Estimated by a model fitted to DFT

Formula & Method & Remark & W$_{sep}$ [J m⁻²] \\
\hline
Co$_2$MnSn (100)/InP (100) & estimated r²SCAN+rVV10 & this method failed a lab check: work of separation & 3.15 \\
Zr$_3$Al$_3$C$_5$ (0001)/Pt (111) & estimated r²SCAN+rVV10 & - & 4.44 \\
GaSb (110)/Ca$_2$PI (10-14) & estimated r²SCAN+rVV10 & - & 0.52 \\
P-6m2 ZrTe(10-10) on P-6m2 NbN(10-10) & estimated r²SCAN+rVV10 & - & 0.39 \\
Ti$_3$Al (20-21)/BaAu$_2$P$_4$ (111) & estimated r²SCAN+rVV10 & this method failed a lab check: work of separation & 2.42 \\
ScGe (111)/DyH$_2$ (111) & estimated r²SCAN+rVV10 & - & 1.48 \\
PbBr$_2$ (001)/PbF$_2$ (111) & estimated r²SCAN+rVV10 & - & 0.36 \\
Al (110)/Ta$_2$GaC (0001) & estimated r²SCAN+rVV10 & - & 3.88 \\